Estimates, from a fitted model

Columns: ML-estimated refractive index; ML-estimated Debye temperature θ_D [K]; ML-estimated melting point [K]; ML-estimated highest phonon frequency [meV]; ML-estimated rigidity modulus [gigapascals]
MgTl2I4 = 2.31, 105, 632, 23, 7.1
LiHgBr3(H2O)2 [Pnma] = 1.78, 155, 462, 310, 6.9
Na6Te2ClO8F = 1.56, 332, 1168, 100, 21.4
hexagonal KLiSeO4 [#173] = 1.51, 316, 911, 120, 15.7
ZnCdSeO4 = 1.85, 276, 1095, 100, 21.8
CsGd(CrO4)2 = 1.91, 255, 1222, 120, 16.6
Sr2As6O17 = 1.75, 421, 1308, 110, 44.6
MgGa3H9Cl8N2 = 1.66, 197, 421, 270, 5.8
Rb2Co2Se3O12 = 1.68, 288, 1012, 110, 20.6
Cs3Sn6BiCl18 = 1.97, 146, 564, 35, 7.8
KTbGe2O6 = 1.74, 405, 1583, 110, 41.2
Dy4Ge3S12 = 2.48, 276, 1429, 53, 26.3
SrCaBe2SiP4 = 3.03, 445, 1663, 75, 44.9
CeCl3O4 = 1.81, 200, 593, 110, 11.1
ZnNH2I = 1.87, 193, 704, 290, 10.6
NaK2InCO5 = 1.64, 366, 1349, 160, 27.0
H2O5Rb2S = 1.48, 245, 719, 300, 10.4
Na2AgP = 2.83, 259, 920, 38, 16.3
Ge2Ru = 5.01, 444, 1514, 38, 92
Cs3TeI6Br = 2.29, 100, 739, 20, 5.3
ordered ZnSn0.5Ge0.5N2 = 2.43, 515, 1696, 93, 85
LaErSe3 [Pnma] = 2.90, 229, 1803, 26, 29.9
EuAgO2 = 2.17, 248, 1806, 69, 29.3
Al0.7In1.3O3 = 1.94, 527, 2187, 89, 84
NF4HgCl3 = 1.69, 139, 289, 160, 5.1
RbGaTiO4 = 1.72, 325, 1379, 110, 24.1
Ba3Al2P4 = 2.92, 278, 1704, 52, 27.5
CSCl2 = 1.79, 156, 252, 170, 3.83
Sr1.8Ca0.2ZnS3 = 2.23, 303, 1564, 42, 30.4
Sr3LaRhO6 = 2.14, 399, 2080, 74, 57
Y3Te3P = 3.31, 232, 1940, 33, 27.5
tetragonal SrI0.05Cl0.95F [#129] = 1.65, 298, 1252, 40, 25.7